Machine-learning estimates, not calculations

Crystal; Method; Remark; W_sep [J m-2]
I-42m V3S(100) on P4/mcc NbTe4(110); ML-predicted r²SCAN+rVV10; -; 2.14
I41/amd YSi2(101) on Pbca ZnSb(001); ML-predicted r²SCAN+rVV10; this method failed a lab check: work of separation; 1.19
cubic Nb(110)/tetragonal ZrO2(100) stack; ML-predicted r²SCAN+rVV10; this method failed a lab check: work of separation; 1.99
cubic Li2Se(111)/cubic Li2S(111) stack; ML-predicted r²SCAN+rVV10; -; 0.91
trigonal PdTe2(0001)/hexagonal Ni3N(11-21) stack; ML-predicted r²SCAN+rVV10; -; 1.95
Cd(0001) coating on VN(110); ML-predicted r²SCAN+rVV10; this method has passed no lab check, and failed one on pairs that react; 1.54
Pbcm PbO(100) on R-3 ZnPdF6(0001); ML-predicted r²SCAN+rVV10; -; 0.88
cubic NdSe(100)/orthorhombic CaCl2(010) stack; ML-predicted r²SCAN+rVV10; this method failed a lab check: work of separation; 0.57